# Values estimated by a neural network

When Ce4Ag3Ge (Pmm2) is calculated with ML-r²SCAN, the C44 is 22.5 GPa.

We ran ML-r²SCAN on MgPd6Pt5 (Cmmm) and found that its C44 is 86.2 GPa.